# A fitted model's guesses

* TeSe2BrCl [P-1]: ML-r2SCAN+rVV10 hole effective mass m_h* 1.1 m0
* Ir2S3 [Pbcn], N on S's site: ML-hybrid DFT (HSE06) (remark: further charges may be stable) E(+/0) - E_VBM 0.2 eV
* CsLuMo2O8 [Amm2]: ML-hybrid DFT (HSE06) predicted electronic band gap 5.0 eV
* CaHoCu3Sb3S3 [P2/m]: ML-rev-vdW-DF2 (remark: 4f levels left out) predicted electronic band gap 0.0 eV
* a-Ge0.89Ga0.11: ML-r2SCAN+rVV10 (remark: a learned potential made the glass) Young's modulus of elasticity 81 GPa
* PdCoO2 deposited on O-terminated diamond(110): ML-DFT (r2SCAN) areal energy density of the interface -0.6 J/m2
* Co(0001)/1L h-BN: ML-r2SCAN+rVV10 work of separation without relaxation 0.9 J/m2
* TiAl3 deposited on CdSe(000-1): ML-DFT (r2SCAN) areal energy density of the interface 0.6 J/m2
* Fr2NaScCl6 [Fm-3m]: ML-r2SCAN+rVV10 hole effective mass m_h* 2.4 m0
* Ti3C2 [Immm], (130) facet: ML-DFT (r2SCAN) work function φ 3.8 eV
* TiSnO3 [P2_1/m], Nb_Ti: ML-hybrid DFT (HSE06) (remark: further charges may be stable) acceptor ionization energy (0/−) 2.8 eV
* Ca3SrMo4O16 [P1]: ML-DFT (r2SCAN) electronic dielectric constant 3.5
* junction between InxGa1−xAs (x = 0.4375) and AlAs1−xPx (x = 0.1875), (001) orientation, at the in-plane lattice constant of GaAs: ML-HSE06 + spin-orbit coupling (remark: this method failed a lab check) valence band offset ΔE_v (positive if lower in the second layer) 0.8 eV
* ordered K1.75Rb0.25MnGeTe4 [P2_1/c]: ML-r2SCAN+rVV10 (remark: without LO-TO splitting) highest optical phonon frequency at Γ 257 1/cm
* AgHfPbS4 [Imma]: ML-DFT (r2SCAN) (remark: without LO-TO splitting) highest optical phonon frequency at Γ 335 1/cm
* LaBrClF [R3m]: ML-r2SCAN+rVV10 hole effective mass m_h* 2.2 m0
* YCrGe2Se4S [P2_1/c]: ML-r2SCAN+rVV10 (remark: without LO-TO splitting) highest optical phonon frequency at Γ 330 1/cm
* ScGe2(010) contact on AgGaS2(101): ML-r2SCAN+rVV10 with HSE06 band edges (remark: this method failed a lab check) n-type Schottky barrier 0.7 eV
* RbScSnO4 [P2/m]: ML-hybrid DFT (HSE06) predicted electronic band gap 4.6 eV
* a-Ti0.57Pb0.43Ox: ML-r2SCAN+rVV10 (remark: a learned potential made the glass) Young's modulus of elasticity 59 GPa
* Zn4Ta2O9 [P-3c1]: ML-r2SCAN, quasi-harmonic to first order r2SCAN-calculated average linear thermal expansivity at T = 300 K 9 ppm/°C
* a-Al0.35Sn0.31Ga0.17In0.17Ox: ML-r2SCAN+rVV10 (remark: a learned potential made the glass) ΔE_form -2.3 eV per atom
* hexagonal MoS2(0001)/CaMg2Sb2(0001) interface: ML-r2SCAN+rVV10 with HSE06 band edges valence band offset ΔE_v (positive if lower in the substrate) -1.3 eV
* Ni8Al8O7N8S [P1]: ML-hybrid DFT (HSE06) enthalpy of formation -1.4 eV per atom
* Mn2ZnBa [Imm2]: ML-DFT (r2SCAN) bulk modulus 35 GPa
* monolayer α-In2Se3 (tetrahedral In down) on Ir(100): ML-r2SCAN+rVV10 with HSE06 band edges (remark: this method failed a lab check) n-type Schottky barrier 0.1 eV
* Sc2SiO5 [Cmcm], V_Si: ML-hybrid DFT (HSE06) (remark: further charges may be stable) acceptor ionization energy (0/−) 2.1 eV
* SrCeAs2 [R-3m]: ML-r2SCAN+rVV10 average electron effective mass 30 m0
* TcTi2N3 [I4/mmm]: ML-DFT (r2SCAN) enthalpy of formation -1.3 eV per atom
* CeRhAg [Imma], V_Ag^{×}, Ag-rich: ML-DFT (r2SCAN) energy of formation 1.1 eV
* C13H10NiTe5S [P-1]: ML-r2SCAN+rVV10 average electron effective mass 1.8 m0
* Ta4Ni2O [Fd-3m]: ML-DFT (r2SCAN) bulk modulus 250 GPa